These calculated values have been blurred a little, so none is exact.

Approximate DFT (r2SCAN) puts the migration barrier (within the (0 0 1) plane) for interstitial N diffusion in Li1 O3 Ta1 (R3c, no. 161, rhombohedral, q=+3) at 0.78 eV.
Using approximate hybrid DFT (HSE06), we find that the metastable transition level above valence band (0/-1) for C substituting for Al paired with an interstitial H atom in alpha-Al2O3 (R-3c, no. 167) is about 6.1 eV.
In the case of C substituting for O paired with C substituting for O in m-ZrO2 (remark: C_O–C_O(+8) has rearranged away from the named sites; C_O–C_O(+8) may not be converged; C_O–C_O(+6) may not be converged; a level of C_O–C_O may be missing), the transition level below conduction band (+8/+6) from approximate hybrid DFT (HSE06) is about 3.9 eV.
[approximate DFT (r2SCAN)] The vacancy formation energy for Al migration by the vacancy mechanism in Cu (Fm-3m, fcc, on Cu's site, paired with a vacancy of Cu) is about 1.16 eV.
Estimated migration barrier (in all three dimensions) for diffusion of Ta-site Zr via Ta vacancies in Ta (Im-3m, no. 229, bcc) (approximate DFT (r2SCAN)): 0.87 eV.
For a bilayer with TiNBr on top of arsenene (remark: unreliable, as it has next to no gap; this method failed a lab check: barrier for holes), approximate r2SCAN+rVV10 with HSE06 band edges gives the hole barrier from the lower sheet into the upper as 0.68 eV.
We report the approximate DFT (r2SCAN) free energy of segregation to grain boundaries for La-doped Ag at 500 K as about -0.8 eV.
Question: For F (interstitial) at the boundary between the Si0.75Ge0.25 layer and the underlying Si(110) (incorporated dose: 1.19x10^14 at/cm2) (remark: the alloy is an ordered stand-in), what is the segregation energy (from the interior of Si) in approximate DFT (r2SCAN)? Answer: about -0.1 eV.
We consider S for Ge in the film (site 3, with 4 Ti and 2 Si as neighbours) at a contact of amorphous Ti0.33(Si,Ge)0.67 on Si0.5Ge0.5, sample 3, for which the approximate HSE06 + spin-orbit coupling segregation energy from the bulk is -3.58 eV.
As for Cl on O's site next to a vacancy of O in alpha-Al2O3 (R-3c), the binding energy (positive if they attract) (Cl_O(+1) + v_O(+1) → Cl_O–v_O(+2)) with approximate DFT (r2SCAN) comes out at about 0.0 eV.
Estimated lowest energy found relative to the nearest pair (charge -1, 4.52 Å apart) for Ge on Zr's site next to N on O's site in monoclinic ZrO2 (P21/c) (approximate DFT (r2SCAN)): 0.31 eV.
The table lists the approximate r2SCAN+rVV10 with HSE06 band edges hole barrier for I4/mmm TiGa3(001) on R-3c LaAlO3(01-12) (remark: this method failed a lab check: a barrier's change between two metals on one substrate) as about 3.71 eV.
